Output of a DFT surrogate for materials that may not exist (not first-principles results)

neodymium yttrium silver telluride NdY<sub>2</sub>Ag<sub>3</sub>Te<sub>6</sub> in Cmc2<sub>1</sub> by ML-r²SCAN+rVV10 and r²SCAN -> polaronic electron mass 0.75 mₑ